Estimated by a model fitted to DFT

RuO$_2$ (100) [P4$_2$/mnm]/Zr (0001) [P6$_3$/mmc]
functional: ML-r2SCAN+rVV10
work of interfacial separation: 6.41 J/m^2

CuZn(110) on Ta2Si(112) (CuAl2 structure)
functional: ML-r2SCAN+rVV10
remark: this method has passed no lab check, and failed one on pairs that react
work of separation (WoS): 3.18 J/m^2

SrNb$_4$O$_6$ (001) [P4/mmm]/GaAs (100) [F-43m]
functional: ML-r2SCAN+rVV10
remark: this method failed a lab check: work of separation
work of interfacial separation: 1.42 J/m^2

V$_3$B$_2$ (100) [P4/mbm]/ZnGeAs$_2$ (110) [I-42d]
functional: ML-r2SCAN+rVV10
remark: this method failed a lab check: work of separation
work of interfacial separation: 2.67 J/m^2

Cr$_3$C$_2$ (001) [Pnma]/Ge (110) [Fd-3m]
functional: ML-r2SCAN+rVV10
remark: this method failed a lab check: work of separation
work of interfacial separation: 3.15 J/m^2

Ba$_2$ZrO$_4$ (001) [I4/mmm]/Ba$_2$PCl (10-14) [R-3m]
functional: ML-r2SCAN+rVV10
work of interfacial separation: 0.53 J/m^2

Sr(111) on MgF2(100) (rutile structure)
functional: ML-r2SCAN+rVV10
remark: this method failed a lab check: a work of adhesion's change between two substrates
work of separation (WoS): 0.43 J/m^2

ZrMo$_2$ (110) [Fd-3m]/Hf$_5$Ge$_3$ (10-10) [P6$_3$/mcm]
functional: ML-r2SCAN+rVV10
work of interfacial separation: 5.4 J/m^2

CaH$_2$ (001) [Pnma]/CaMg$_2$N$_2$ (0001) [P-3m1]
functional: ML-r2SCAN+rVV10
work of interfacial separation: 1.29 J/m^2

CdF$_2$ (110) [Fm-3m]/Ca$_3$SiO (100) [Pnma]
functional: ML-r2SCAN+rVV10
work of interfacial separation: 2.36 J/m^2

CaMg$_2$Bi$_2$ (0001) [P-3m1]/Ca$_4$As$_2$O (101) [I4/mmm]
functional: ML-r2SCAN+rVV10
work of interfacial separation: 1.16 J/m^2

I41/amd GdVO4(100) on P63/mmc GaS(0001)
functional: ML-r2SCAN+rVV10
work of interfacial separation: 0.33 J/m^2

Cu (110) [Fm-3m]/YN (100) [Fm-3m]
functional: ML-r2SCAN+rVV10
remark: this method failed a lab check: work of separation
work of interfacial separation: 1.77 J/m^2

Im-3m Mo(110) on Pbcn FeAl3Si2(100)
functional: ML-r2SCAN+rVV10
work of interfacial separation: 3.81 J/m^2

Nb$_3$Se$_4$ (10-10) [P6$_3$/m]/TiTe$_2$ (0001) [P-3m1]
functional: ML-r2SCAN+rVV10
work of interfacial separation: 0.92 J/m^2

Cmcm ScGe2(021) on P63/mmc NiSb(10-11)
functional: ML-r2SCAN+rVV10
work of interfacial separation: 2.28 J/m^2

Ti (0001)/SrO-terminated SrTiO$_3$ (001) (cubic perovskite structure) interface
functional: ML-r2SCAN+rVV10
remark: this method failed a lab check: a work of adhesion's change between two substrates
work of separation (WoS): 1.62 J/m^2

ZrSi$_2$ (010) [Cmcm]/TiSi$_2$ (001) [Cmcm]
functional: ML-r2SCAN+rVV10
work of interfacial separation: 2.78 J/m^2

Mg$_3$BN$_3$ (10-10) [P6$_3$/mmc]/ZrO$_2$ (100) [P4$_2$/nmc]
functional: ML-r2SCAN+rVV10
work of interfacial separation: 1.89 J/m^2

I4/mcm Ta2Ni(110) on I4/mcm CoSn2(101)
functional: ML-r2SCAN+rVV10
work of interfacial separation: 3.54 J/m^2

Im-3m Mo(111) on Pm-3m TlCl(100)
functional: ML-r2SCAN+rVV10
remark: this method failed a lab check: work of separation
work of interfacial separation: 1.17 J/m^2

RbPrSe$_2$ (10-11) [R-3m]/SrCuAs (10-10) [P6$_3$/mmc]
functional: ML-r2SCAN+rVV10
work of interfacial separation: 0.6 J/m^2

CuSe$_2$ (010) [Pnnm]/LaCuOSe (100) [P4/nmm]
functional: ML-r2SCAN+rVV10
remark: this method failed a lab check: work of separation
work of interfacial separation: 0.53 J/m^2

ZrAl$_3$ (001) [I4/mmm]/GaSb (100) [F-43m]
functional: ML-r2SCAN+rVV10
remark: this method failed a lab check: work of separation
work of interfacial separation: 1.62 J/m^2

Ni (111)/TiB (210) (FeB structure) interface
functional: ML-r2SCAN+rVV10
remark: this method has passed no lab check, and failed one on pairs that react
work of separation (WoS): 4.77 J/m^2

Al (001)/SnO$_2$ (110) (rutile structure) interface
functional: ML-r2SCAN+rVV10
remark: this method failed a lab check: a work of adhesion's change between two substrates
work of separation (WoS): 2.02 J/m^2

Cu$_2$GeTe$_3$ (121) [Imm2]/ScNiBi (110) [F-43m]
functional: ML-r2SCAN+rVV10
remark: this method failed a lab check: work of separation
work of interfacial separation: 1.54 J/m^2

P63/mmc Co(0001) on Pm-3n V3Ge(110)
functional: ML-r2SCAN+rVV10
work of interfacial separation: 4.69 J/m^2

Pd (111) [Fm-3m]/GaBO$_3$ (10-11) [R-3c]
functional: ML-r2SCAN+rVV10
remark: this method failed a lab check: work of separation
work of interfacial separation: 0.96 J/m^2

I41/amd Sn(100) on P-6m2 WC(10-11)
functional: ML-r2SCAN+rVV10
work of interfacial separation: 2.69 J/m^2

SmRh (110) [Pm-3m]/CdS (110) [F-43m]
functional: ML-r2SCAN+rVV10
remark: this method failed a lab check: work of separation
work of interfacial separation: 1.74 J/m^2

TiB (210) [Pnma]/GdSb (100) [Fm-3m]
functional: ML-r2SCAN+rVV10
work of interfacial separation: 2.15 J/m^2